crystal, space group, theory, remark, result
Al8Si3Ni36Ge, "P63mc, no. 186", ML-r2SCAN meta-GGA, -, interband ε2 (1.25 eV) 46
GaAlCaAs2O7, "P63, no. 173", ML-r2SCAN meta-GGA, -, largest longitudinal e 0.4 C/m²
SnMgBa2S4, "P2/m, no. 10", ML-r2SCAN+rVV10, -, electron density of states mass 0.6 m_e
GaCd2AgSe4, "I-42m, no. 121", ML-r2SCAN meta-GGA, -, total infrared intensity 1316 km/mol
In9Co2K, "P6/mmm, no. 191", ML-r2SCAN meta-GGA, -, hydrostatic bulk modulus 56 GPa
Ta3Cu5P3O16, Pnma, ML-r2SCAN+U, -, elastic constant (C11) 180 GPa
FePoTe, "P213, no. 198", ML-r2SCAN shifted to the HSE06 gap, -, predicted onset above band gap 0.19 eV
trigonal Ag2BaS2 (10-11) with a tetragonal CoSn2 (110) overlayer, -, ML-r2SCAN+rVV10 with HSE06 band edges, this method failed a lab check, hole barrier 1.4 eV
Al3Hf2Y, "P4/mmm, no. 123", ML-r2SCAN meta-GGA, -, universal anisotropy index 2.3
Sn2Rh2La5, "Cmce, no. 64", ML-r2SCAN meta-GGA, -, density 7.1 g/cm³
Ga5Hf2GeB2, "P4/mbm, no. 127", ML-r2SCAN meta-GGA, -, volume 15 Å³/atom
Cr2NaKSi4O12, "P-1, no. 2", ML-r2SCAN+U shifted to the HSE06 gap, -, direct absorption at 589 nm 0 per μm